{"formula": "tetragonal Zn₂PrGe₂", "sg": "#129", "xc": "ML-r2SCAN", "Poisson ratio": 0.319}
{"formula": "orthorhombic PdAl₂Ta", "sg": "#36", "case": "neutral vacant tantalum site, Ta-rich", "xc": "ML-r2SCAN", "change of net moment [μB]": 0.00}